# Values estimated by a neural network for materials that may not exist (not calculations)

| formula | space group | theory | remark | result |
|---|---|---|---|---|
| tetragonal SrPr2PdO5 | P4/mbm | ML-r2SCAN | without LO-TO splitting | highest Γ-point phonon frequency 689 cm^-1 |
| orthorhombic strontium gallate (SrGa2O4) | Cmc2_1 | ML-r2SCAN | - | effective mass of holes 7 m_e |
| monoclinic NiPd3GeSb3 | Pm | ML-r2SCAN | - | shear modulus G 38 GPa |
| film of NiBi2 on AlGaAs2(001) | - | ML-r2SCAN with HSE06 band edges | this method failed a lab check | electron barrier height 1.0 eV |